Approximate values from a learned model for possibly hypothetical materials.

| Formula | Space group | Method | Estimated electronic band gap [eV] |
|---|---|---|---|
| Zn<sub>5</sub>HgO<sub>4</sub>Br<sub>4</sub> | #111 | ML-evGW0 | 3.30 |